All results below come from a machine-learned surrogate that estimates what the named method would give; none is a calculation or measurement. Some random noise has been added.

For a system consisting of the Ni(001)/LiGaO2(010) junction incorporating an amount of H equivalent to 1/3 ML (remark: not checked against measurements), the ML-r2SCAN film-substrate work of separation (including relaxation, with the impurity remaining on the surface where it is more stable) is 1.2 J/m².
Based on ML-HSE06, the overall cluster binding energy (all species neutral, positive when more stable than the fully separated parts) for a single B3AlV defect in diamond cubic Si (Fd-3m) is estimated at 2.7 eV.
Checked the ML-HSE06 binding energy of the complex for neutral defects (> 0 is attractive) for a defect pair of a substitutional chlorine impurity at the oxygen site and interstitial scandium in rutile TiO2 (P42/mnm) and got -0.62 eV.
For a Mn interstitial defect paired with a vanadium-on-Ca substitution in fluorite CaF2, the binding energy (positive if they attract) (between neutral defects) expected from ML-HSE06 is about 4.1 eV.
The ML-r2SCAN functional places the work of separation (relaxed, with the impurity staying on whichever surface gives the lower energy) for TiN(001) deposited over F at a dose of 1.0e15 cm^-2 on WB(112) (remark: not checked against measurements) at about 0.5 J/m².
ML-r2SCAN | Al at a site normally held by Si at the NbSi2/SiGe(110) interface (remark: an idealized interface) | segregation energy | -0.9 eV
We consider the interface between Ag(001) and Ru-terminated RuSi(111) containing Mg at a dose of 1.0e15 cm^-2 (remark: this method has passed no lab check, and failed one on pairs that react), for which the ML-r2SCAN+rVV10 separation energy per unit area (after relaxation, impurity kept on the side that minimizes the energy) is 2.2 J/m².
Entry for W(110) bonded to MgO(110) with 7.4 H atoms per square nanometre in between (remark: this method failed a lab check: a work of adhesion's change between two substrates): ML-r2SCAN+rVV10 relaxed separation energy per unit area = 1.26 J/m².
